formula, symmetry, system, functional, remark, result
Ga5 Mg1 N6, P31m, -, ML-r²SCAN+rVV10, -, formation enthalpy -0.64 eV per atom
Ge with an a-Ti₀.₆Mg₀.₄O₁.₆ overlayer, -, -, ML-r²SCAN with hybrid band edges, a learned potential made the glass; this method failed a lab check, electron tunneling barrier 1.66 eV
PdSb/InGaAs₂ (001), -, -, ML-r²SCAN, -, interfacial energy γ 0.72 J/m²
ScBiS₃ in bilayer form, -, -, ML-r²SCAN+rVV10, this method failed a lab check, work of adhesion (Wad) 0.285 J/m²
"Al₀.₃₁₂₅Ga₀.₆₈₇₅As₀.₆₂₅P₀.₃₇₅/Al₀.₇₅Ga₀.₂₅As₀.₆₂₅Sb₀.₃₇₅ heterojunction, coherently strained to (001)-oriented GaAs", -, -, ML-HSE06 + SOC, this method failed a lab check, Ec(second layer) - Ec(first layer) -0.13 eV
TiGa₃/InAlP₂ (110), -, -, ML-r²SCAN, -, interfacial energy γ 0.95 J/m²
Co3 Mo3 Zn5 Zr6, P4mm, "neutral molybdenum vacancy (V_Mo), Mo-rich", ML-r²SCAN, -, E_f 1.98 eV
Ge2 O11 Pd1 Ru3, Pnnn, "neutral oxygen vacancy (V_O), O-rich", ML-r²SCAN, -, E_f 3.32 eV
Br2 Mo3 O15 Sm2 Zr2, P1̄, temperature: 300, ML-r²SCAN, -, "isotropic average of the lattice thermal conductivity tensor at 300 K without isotopic disorder (phonon Boltzmann equation, r2SCAN meta-GGA) 1.14 W/m·K"
Ba2ZrTiO6, Fm-3m, Nb on Zr's site, ML-HSE06, further charges may be stable, (+/0) thermodynamic transition level above the valence band edge 3.59 eV
amorphous Si46Ti40Mg14 oxide, -, -, an ML model of a learned potential, -, density 3.00 g/cm³
Ga5 Os1 Rh4, P4/mmm, -, ML-r²SCAN, -, estimated electronic band gap 0.00 eV
Ca1 Sb2 Sc1, R3̄m, -, ML-r²SCAN+rVV10, -, modulus of rigidity 17.7 GPa
"amorphous Ti–Si–Ta–O (17 at.% Ti, 7.7 at.% Si, 7.4 at.% Ta and 67.9 at.% O)", -, -, ML-r²SCAN, a learned potential made the glass, low-frequency dielectric constant 16.1
TaMoN on AlGaN2(0001), -, -, ML-r²SCAN with HSE06 band edges, this method failed a lab check, electron Schottky barrier 1.39 eV
Cu2 Ni5 Zn1, I4/mmm, -, ML-r²SCAN, -, formation enthalpy -0.03 eV per atom
SnP₂S₆ in bilayer form, -, -, ML-r²SCAN+rVV10, this method failed a lab check, work of adhesion (Wad) 0.245 J/m²
Bi1 Br4 Cu1, I4₁/a, -, ML-r²SCAN and r²SCAN+rVV10, -, ε(0) 18.9
TiPN3, C2/c, -, ML-r²SCAN, without LO-TO splitting, top zone-centre optical mode 1058 cm^-1
RuAl (110) in contact with fluorite-type SrF₂ (110), -, -, ML-r²SCAN+rVV10 with HSE06 band edges, -, electron Schottky barrier 3.51 eV
β-Al0.75Ga1.25O3/β-Al0.75In0.5Ga0.75O3 on β-In0.25Ga1.75O3(010), -, -, an ML model of a dielectric-dependent hybrid + SOC, this method failed a lab check, Ev(first layer) - Ev(second layer) 0.03 eV
ThLaTe₆ in bilayer form, -, -, ML-r²SCAN+rVV10, this method failed a lab check, work of adhesion (Wad) 0.364 J/m²
"amorphous Zr–Y–Ta–O–N (30.3 at.% Zr, 5.4 at.% Y, 3.1 at.% Ta, 30.6 at.% O and 30.6 at.% N)", -, -, ML-r²SCAN+rVV10, a learned potential made the glass, density 5.84 g/cm³
Rb2LiBO3, P-1, "neutral Li vacancy, Li-rich", ML-r²SCAN, -, E_f 4.45 eV